Formula	Symmetry	Case	Functional	Remark	Result
tetragonal V3Ge2 (201) surface	P4/mbm	-	ML-r2SCAN meta-GGA	-	surface energy 1.59 J m⁻²
TiS2 (0001) contacted by VNi3 (112)	-	-	ML-r²SCAN+rVV10 with HSE06 band edges	this method failed a lab check	n-type SBH 0.19 eV
amorphous Si0.84Mg0.16O0.736N0.736	-	-	ML-r²SCAN with HSE06's shift	a learned potential made the glass; this method failed a lab check	predicted optical band gap (Tauc) 5.14 eV
BiO(NO3)	Ibca	interstitial N, in the growth that favours it most	ML-r²SCAN with HSE06 band edges	further charges may be stable	energy of defect formation with the Fermi level at the gap centre 3.25 eV
amorphous B0.76Ta0.24O1.563N0.118	-	-	ML-r²SCAN with HSE06's shift	a learned potential made the glass; this method failed a lab check	predicted optical band gap (Tauc) 4.70 eV
amorphous 70BaO-20SiO2-10WO3 (mol%)	-	-	ML-r2SCAN meta-GGA	a learned potential made the glass	zero-frequency dielectric constant 14.2
Ba3Ra3In4As8	P21/m	-	ML-r²SCAN+rVV10	-	predicted electronic band gap 0.70 eV
hexagonal Ta4GeC2N	P-6m2	-	ML-r2SCAN meta-GGA	-	electron-phonon resistivity at 300 K 27.8 μΩ·cm
cubic AuAgCaSr	F-43m	-	ML-r2SCAN meta-GGA	-	bulk modulus 42.4 GPa
CuZn(110) on YVO4(100) (zircon structure)	-	-	ML-r²SCAN+rVV10 with HSE06 band edges	-	n-type SBH 0.36 eV
NaMgAl2Te4	I-4	-	ML-r²SCAN+rVV10	-	isotopically pure average lattice thermal conductivity at room temperature (r2SCAN, BTE) 1.53 W m⁻¹ K⁻¹
In11Te16Rh11S16	C2/m	-	ML-r²SCAN+rVV10	-	predicted electronic band gap 0.21 eV
NiSi2 (111)/MoSe2 monolayer	-	-	ML-r²SCAN+rVV10	-	unrelaxed work of separation W_sep 0.39 J m⁻²
amorphous Al0.37Zr0.36Ti0.27O1.435N0.253	-	-	ML-r²SCAN with HSE06's shift	a learned potential made the glass; this method failed a lab check	predicted optical band gap (Tauc) 3.72 eV
Cs2TlIn2	I4/mmm	(001) surface	ML-RPBE	-	adsorption energy of atomic nitrogen at the GGA-RPBE level 1.23 eV
monoclinic Pd5S4 (10-2) surface	P21/c	-	ML-RPBE	-	adsorption energy of CO calculated with the RPBE functional -0.80 eV
Cs2HgO2 (110)/InAs (100) interface	-	-	ML-r²SCAN+rVV10	this method failed a lab check	work of separation (WoS) 0.62 J m⁻²
cubic Ti5Ba9O6	P-43m	-	ML-r2SCAN meta-GGA	-	predicted electronic band gap 0.00 eV
amorphous Ge11Zr6Te83	-	-	ML-r²SCAN+rVV10	a learned potential made the glass	formation energy 0.01 eV per atom
trigonal TiGa5Pr3O14	P321	-	ML-r2SCAN meta-GGA	4f levels left out	predicted electronic band gap 3.97 eV
rhombohedral ZnSF2 (3-1-21) surface	R3	-	ML-r2SCAN meta-GGA	-	surface energy 0.28 J m⁻²
Cu3Au (111) on fluorite-type BaF2 (111)	-	-	ML-r²SCAN+rVV10 with HSE06 band edges	-	n-type SBH 3.69 eV
Tl (0001) on HfO2 (100) (polar orthorhombic hafnia type)	-	-	ML-r²SCAN+rVV10	this method failed a lab check	interfacial cleavage energy 0.45 J m⁻²
amorphous Sb20Si12Te68	-	-	an ML model of a learned potential	-	density 5.38 g cm⁻³
HgCdS2	C2	-	ML-r²SCAN+rVV10	-	rigidity modulus 13.5 GPa
amorphous Al0.49Zr0.31Hf0.2O0.896N0.573	-	-	ML-r²SCAN+rVV10	a learned potential made the glass	density 5.56 g cm⁻³
interface between crystalline Si3Ni and a-HfO2	-	-	ML-r2SCAN meta-GGA	a learned potential made the glass	unrelaxed work of separation 1.97 J m⁻²
Mg2Ni	I4/mmm	(001) surface	ML-RPBE	-	adsorption energy of atomic chlorine at the GGA-RPBE level -1.90 eV
CuAu (101) on TiO2-terminated cubic perovskite-type SrTiO3 (001)	-	-	ML-r²SCAN+rVV10 with HSE06 band edges	-	n-type SBH 0.42 eV
KNbO3/K0.5Ag0.5Ta0.75Sb0.25O3 on KNb0.75Sb0.25O3(001)	-	-	an ML model of a dielectric-dependent hybrid + spin-orbit coupling	this method failed a lab check	VBO (KNbO3 − K0.5Ag0.5Ta0.75Sb0.25O3) 0.12 eV
Hf2ScTiAuO9	P1	-	ML-r2SCAN meta-GGA	-	hole mass 2.85 mₑ
orthorhombic ordered Sb2Te0.5S2.5	Pmn21	-	ML-r²SCAN+D4, without spin-orbit coupling, averaged at 300 K, over all directions	-	mean hole effective mass mh* 0.83 mₑ